Q: What does ML-r2SCAN with spin–orbit coupling give for orthorhombic RbNa<sub>2</sub>As [#59]?
A: The valence spin splitting coefficient α is 0.0000 eV Å.

Q: What does ML-r2SCAN with spin–orbit coupling give for NdTiTaO6 [P-4]?
A: The valence spin splitting coefficient α is 0.0698 eV Å.

Q: What does ML-r2SCAN with spin–orbit coupling give for hexagonal BaPb<sub>2</sub>(BO<sub>3</sub>)<sub>2</sub> [#187]?
A: The valence spin splitting coefficient α is 0.0827 eV Å.

Task: estimate the ML-r2SCAN with spin–orbit coupling result for rhombohedral Ca<sub>3</sub>GeBr<sub>8</sub> [#166].
Answer: valence spin splitting coefficient α 0.0000 eV Å